According to ML-DFT (r2SCAN), Sr2Zr3AuSb4 [P-4m2] has a bandgap calculated with spin–orbit coupling (SOC) of 0.00 eV.